ML estimates for real and hypothetical materials (not calculations)

With ML-r2SCAN+rVV10, we obtain for Na2LaPuSe4 (space group P2/m) a largest sphere-integrated spin magnetic moment of 4.80 μB.
Calculations on Au₂MoRh₈ (space group C2/m) with ML-r2SCAN meta-GGA yield a largest sphere-integrated spin magnetic moment of 0.39 μB.
With ML-r2SCAN meta-GGA, we obtain for Sc₄NiSi₈ (space group Pmm2) a largest sphere-integrated spin magnetic moment of 0.34 μB.
Calculations on Co(NiO₄)Cl (space group C2/c) with ML-r2SCAN+U yield a largest sphere-integrated spin magnetic moment of 2.24 μB.
Calculations on MnGaAu (space group Pm) with ML-r2SCAN meta-GGA yield a largest sphere-integrated spin magnetic moment of 4.04 μB.
With ML-r2SCAN+U, we obtain for Mn₂GeO₅ (space group P-62c) a largest sphere-integrated spin magnetic moment of 3.45 μB.
Calculations on CuSi₂TeO₈ (space group C2/m) with ML-r2SCAN+U+rVV10 yield a largest sphere-integrated spin magnetic moment of 0.75 μB.
With ML-r2SCAN meta-GGA, we obtain for CrAl (space group P4/mmm) a largest sphere-integrated spin magnetic moment of 2.84 μB.
With ML-r2SCAN+U, we obtain for MoO(AsO₄) (space group Pnma) a largest sphere-integrated spin magnetic moment of 0.52 μB.
With ML-r2SCAN meta-GGA, we obtain for Zr₈Fe₄Cu₆Ru₅ (space group P2/m) a largest sphere-integrated spin magnetic moment of 2.40 μB.
With ML-r2SCAN+U, we obtain for Au₂VO₅ (space group C2) a largest sphere-integrated spin magnetic moment of 0.44 μB.
Calculations on CaCuZnF₆ (space group P4₂nm) with ML-r2SCAN+U yield a largest sphere-integrated spin magnetic moment of 0.83 μB.
With ML-r2SCAN+U, we obtain for Ba₃Ni₆Sn₇MoO₂₅ (space group I4/mmm) a largest sphere-integrated spin magnetic moment of 1.69 μB.
Calculations on Zr₄Mn₂Al₇Fe (space group P2₁/c) with ML-r2SCAN meta-GGA yield a largest sphere-integrated spin magnetic moment of 2.98 μB.
Calculations on PuZn2 (space group I41/amd) with ML-r2SCAN meta-GGA yield a largest sphere-integrated spin magnetic moment of 5.01 μB.
With ML-r2SCAN+U, we obtain for MnGe₂H₆ (space group P2₁/c) a largest sphere-integrated spin magnetic moment of 3.57 μB.
Calculations on LaNiIr₄Bi₂ (space group R-3m) with ML-r2SCAN meta-GGA yield a largest sphere-integrated spin magnetic moment of 0.87 μB.
Calculations on V3Ti7 (space group C2/m) with ML-r2SCAN meta-GGA yield a largest sphere-integrated spin magnetic moment of 1.76 μB.
With ML-r2SCAN+U, we obtain for NpO(PaO4) (space group Cc) a largest sphere-integrated spin magnetic moment of 1.87 μB.
Calculations on Mn₄Ni₇Zn (space group P4mm) with ML-r2SCAN meta-GGA yield a largest sphere-integrated spin magnetic moment of 3.71 μB.
Calculations on CuCaFeF₆ (space group Ccce) with ML-r2SCAN+U yield a largest sphere-integrated spin magnetic moment of 3.83 μB.
Calculations on Na3MnH5 (space group I4/mcm) with ML-r2SCAN meta-GGA yield a largest sphere-integrated spin magnetic moment of 3.59 μB.
Calculations on Hf₂Zr₄FeCuSb₈ (space group Amm2) with ML-r2SCAN meta-GGA yield a largest sphere-integrated spin magnetic moment of 2.55 μB.
With ML-r2SCAN meta-GGA, we obtain for ScSi₂IrB (space group P4/mmm) a largest sphere-integrated spin magnetic moment of 0.31 μB.
With ML-r2SCAN+U, we obtain for Be14ZnNiO16 (space group P4/mmm) a largest sphere-integrated spin magnetic moment of 1.69 μB.
With ML-r2SCAN meta-GGA, we obtain for ZnRuGa₆ (space group Pn-3m) a largest sphere-integrated spin magnetic moment of 0.39 μB.
With ML-r2SCAN meta-GGA, we obtain for Hf₃Mn₃Al₂B₄C₄ (space group Pmmm) a largest sphere-integrated spin magnetic moment of 1.97 μB.
Calculations on La₄Co₃Ag (space group P4/mmm) with ML-r2SCAN meta-GGA yield a largest sphere-integrated spin magnetic moment of 1.56 μB.
Calculations on Hf₃Sc₁₅Al₁₈Fe₂Ni₁₀ (space group Immm) with ML-r2SCAN meta-GGA yield a largest sphere-integrated spin magnetic moment of 1.92 μB.
With ML-r2SCAN meta-GGA, we obtain for ScNiPdGa (space group F-43m) a largest sphere-integrated spin magnetic moment of 0.39 μB.
With ML-r2SCAN meta-GGA, we obtain for Sr2ZrReO6 (space group I4/m) a largest sphere-integrated spin magnetic moment of 1.32 μB.
With ML-r2SCAN meta-GGA, we obtain for Cr₂FeNiAs₄ (space group P4/mmm) a largest sphere-integrated spin magnetic moment of 2.90 μB.